Machine-learning estimates, not calculations

Rh2P(110) on top of MgF2(110)
functional: surrogate r2SCAN+rVV10
remark: this method failed a lab check: work of separation
work of separation: 0.4 J/m²

Ti6O(0001) on top of PrB6(111)
functional: surrogate r2SCAN+rVV10
work of separation: 3.8 J/m²